Values estimated by a neural network for known or invented materials

Within ML-r2SCAN, CaMg4Ag in Pmma is found to have a 12 component of the elastic stiffness tensor in Voigt notation of 34 GPa.
Within ML-r2SCAN, ZnHf$_4$As$_3$ in Pmm2, No. 25 is found to have a 12 component of the elastic stiffness tensor in Voigt notation of 104 GPa.
Within ML-r2SCAN+U, SnMn$_2$NiO$_6$ in P1, No. 1 is found to have a 12 component of the elastic stiffness tensor in Voigt notation of 152 GPa.
GaPd$_6$Mg in P4/mmm, No. 123 was studied in ML-r2SCAN, where its 12 component of the elastic stiffness tensor in Voigt notation equals 147 GPa.
Within ML-r2SCAN, Ag2ZnHfS4 in I-42m is found to have a 12 component of the elastic stiffness tensor in Voigt notation of 60 GPa.
VSi6AsRh8 in Pmmm was studied in ML-r2SCAN, where its 12 component of the elastic stiffness tensor in Voigt notation equals 148 GPa.
Within ML-r2SCAN, AgKBSe$_2$ in P2$_1$3, No. 198 is found to have a 12 component of the elastic stiffness tensor in Voigt notation of 20 GPa.
Within ML-r2SCAN+rVV10, Lu$_4$SbTe$_3$ in Cmmm, No. 65 is found to have a 12 component of the elastic stiffness tensor in Voigt notation of 15 GPa.
Within ML-r2SCAN+rVV10, Ca$_2$P$_2$S$_6$ in R$\bar{3}$, No. 148 is found to have a 12 component of the elastic stiffness tensor in Voigt notation of 26 GPa.
Ga$_4$Zn$_3$PdY$_2$ in P$\bar{4}$m2, No. 115 was studied in ML-r2SCAN, where its 12 component of the elastic stiffness tensor in Voigt notation equals 55 GPa.
VRuGa in I4mm was studied in ML-r2SCAN, where its 12 component of the elastic stiffness tensor in Voigt notation equals 155 GPa.
CuPt in P$\bar{6}$m2, No. 187 was studied in ML-r2SCAN, where its 12 component of the elastic stiffness tensor in Voigt notation equals 160 GPa.
Ga8Fe8Se3S in C2/m was studied in ML-r2SCAN+rVV10, where its 12 component of the elastic stiffness tensor in Voigt notation equals 43 GPa.
NiNa$_2$Sr$_2$O$_2$Se$_2$ in I4/mmm, No. 139 was studied in ML-r2SCAN, where its 12 component of the elastic stiffness tensor in Voigt notation equals 45 GPa.
Within ML-r2SCAN, TiScSi in P4/nmm, No. 129 is found to have a 12 component of the elastic stiffness tensor in Voigt notation of 102 GPa.
Within ML-r2SCAN, Pt$_3$Ni$_8$GaAl$_4$ in Fmm2, No. 42 is found to have a 12 component of the elastic stiffness tensor in Voigt notation of 164 GPa.